Estimated by a model fitted to DFT

{"compound": "NdZn (111) (Pm-3m) on a Ba2BiSbO6 (01-12) (R-3) substrate", "method": "ML-predicted r²SCAN+rVV10", "remark": "this method failed a lab check: work of separation", "W_sep [J/m2]": 2.1}
{"compound": "Ru2Si (001) (Pnma) on a Nb5Si3 (100) (I4/mcm) substrate", "method": "ML-predicted r²SCAN+rVV10", "W_sep [J/m2]": 4.22}
{"compound": "CuAl2 (101) (I4/mcm) on a Ba2PbO4 (110) (I4/mmm) substrate", "method": "ML-predicted r²SCAN+rVV10", "remark": "this method failed a lab check: work of separation", "W_sep [J/m2]": 2.39}
{"compound": "SrSb2O6 (10-11) (P-31m) on a TeO3 (01-12) (R-3c) substrate", "method": "ML-predicted r²SCAN+rVV10", "W_sep [J/m2]": 1.68}
{"compound": "P-31m Ta2N(11-2-1) on Pnma LaGaO3(110)", "method": "ML-predicted r²SCAN+rVV10", "remark": "this method failed a lab check: work of separation", "W_sep [J/m2]": 2.17}
{"compound": "TaSb2 (001) (C2/m) on a Mo5Ge3 (101) (I4/mcm) substrate", "method": "ML-predicted r²SCAN+rVV10", "W_sep [J/m2]": 3.63}
{"compound": "Cu (111) on top of rock salt-structured LiF (001)", "method": "ML-predicted r²SCAN+rVV10", "remark": "this method failed a lab check: a work of adhesion's change between two substrates", "W_sep [J/m2]": 0.36}
{"compound": "Zn (0001) on top of orthorhombic perovskite-structured NaTaO3 (120)", "method": "ML-predicted r²SCAN+rVV10", "remark": "this method failed a lab check: a work of adhesion's change between two substrates", "W_sep [J/m2]": 0.4}
{"compound": "Ni3Ge (110) (Pm-3m) on a TaO2 (100) (P4_2/mnm) substrate", "method": "ML-predicted r²SCAN+rVV10", "W_sep [J/m2]": 2.11}
{"compound": "Ba2ZnN2 (110) (I4/mmm) on a K2PdCl4 (100) (P4/mmm) substrate", "method": "ML-predicted r²SCAN+rVV10", "W_sep [J/m2]": 0.5}
{"compound": "SrPd5 (11-21) (P6/mmm) on a Ge2ON2 (010) (Cmc2_1) substrate", "method": "ML-predicted r²SCAN+rVV10", "remark": "this method failed a lab check: work of separation", "W_sep [J/m2]": 2.42}
{"compound": "Co2MnSi (111) (Fm-3m) on a Na2O (111) (Fm-3m) substrate", "method": "ML-predicted r²SCAN+rVV10", "remark": "this method failed a lab check: work of separation", "W_sep [J/m2]": 1.78}
{"compound": "Pb (111) (Fm-3m) on a Pd2Si (10-10) (P-62m) substrate", "method": "ML-predicted r²SCAN+rVV10", "W_sep [J/m2]": 1.99}
{"compound": "ThN (100) (Fm-3m) on a HfSe3 (001) (P2_1/m) substrate", "method": "ML-predicted r²SCAN+rVV10", "remark": "this method failed a lab check: work of separation", "W_sep [J/m2]": 1.99}
{"compound": "Pnma NiSi(111) on Fm-3m PbSe(100)", "method": "ML-predicted r²SCAN+rVV10", "remark": "this method failed a lab check: work of separation", "W_sep [J/m2]": 1.46}
{"compound": "YPt3 (100) (Pm-3m) on a ZnSnAs2 (110) (I-42d) substrate", "method": "ML-predicted r²SCAN+rVV10", "remark": "this method failed a lab check: work of separation", "W_sep [J/m2]": 2.67}